The ML-estimated C12 of Sc9SiTe8 at room temperature is 51 gigapascals.